Surrogate-model predictions

Within ML-HSE06, As on Hf's site next to N on O's site in monoclinic HfO2 in P21/c (remark: shallow levels aren't counted) is found to have a 0/-2 level relative to the VBM of 3.83 eV.
Within ML-predicted HSE06, the nearest-neighbour pair of Ba at a site normally held by Zr and the Si_Zr substitutional defect in monoclinic ZrO2 (remark: shallow levels aren't counted) is found to have a location of ε(0/-2) above the valence band edge of 1.89 eV.
Within surrogate HSE06, a complex of Zr substituting for Si and a N atom at an interstitial site in HfSiO4 in I41/amd (remark: shallow levels aren't counted) is found to have a 0/-1 charge-state transition energy above the VBM of 3.05 eV.
Within ML-HSE06, interstitial Ni next to interstitial Ni in wurtzite GaN (remark: shallow levels aren't counted) is found to have a ε(+2/+1) above the valence band maximum of 1.32 eV.